* hexagonal SnLa3AuS7 in P63: ML-r2SCAN effective mass of electrons along the crystallographic c axis 0.83 m_e